A fitted model's guesses for real and hypothetical materials:

At the ML-r²SCAN+rVV10 level, amorphous Te-Ga-Ge (10 at.% Ga and 4 at.% Ge, balance Te) (remark: a learned potential made the glass) shows a density ρ of 5.57 g/cc.
According to ML-r²SCAN+rVV10, amorphous Sb-S-As-Se (24 at.% S, 11 at.% As and 7 at.% Se, balance Sb) (remark: a learned potential made the glass) has a density ρ of 5.24 g/cc.
At the ML-r²SCAN+rVV10 level, amorphous germanium silicon magnesium oxide (Ge0.53Si0.31Mg0.16O1.84) (remark: a learned potential made the glass) shows a density ρ of 3.33 g/cc.
According to ML-r²SCAN+rVV10, amorphous Se-Te-Ba-Sb (16 at.% Te, 13 at.% Ba and 2 at.% Sb, balance Se) (remark: a learned potential made the glass) has a density ρ of 4.89 g/cc.
At the ML-DFT-r2SCAN level, Hf-Si glass (18 at.% Si, balance Hf) (remark: a learned potential made the glass) shows a density ρ of 12.81 g/cc.
At the ML-r²SCAN+rVV10 level, amorphous sodium tungsten silicon oxide (Na0.61W0.27Si0.12O1.355) (remark: a learned potential made the glass) shows a density ρ of 4.11 g/cc.
At the ML-r²SCAN+rVV10 level, amorphous Se-P-Te (32 at.% P and 25 at.% Te, balance Se) (remark: a learned potential made the glass) shows a density ρ of 4.28 g/cc.
According to ML-r²SCAN+rVV10, amorphous phosphorus magnesium germanium oxide (P0.65Mg0.31Ge0.04O2.015) (remark: a learned potential made the glass) has a density ρ of 2.70 g/cc.
At the ML-r²SCAN+rVV10 level, amorphous Hf-Mg-Nb-O (cation ratio Hf:Mg:Nb = 77:16:7) (remark: a learned potential made the glass) shows a density ρ of 8.48 g/cc.
At the ML-r²SCAN+rVV10 level, amorphous TiZnON (22.1 at.% Ti, 22.1 at.% Zn, 34.6 at.% O and 21.2 at.% N) (remark: a learned potential made the glass) shows a density ρ of 4.74 g/cc.
According to ML-r²SCAN+rVV10, amorphous Se-Te-In (38 at.% Te and 8 at.% In, balance Se) (remark: a learned potential made the glass) has a density ρ of 5.18 g/cc.
According to ML-DFT-r2SCAN, amorphous N63B22Mo8Zr7 (remark: a learned potential made the glass) has a density ρ of 4.26 g/cc.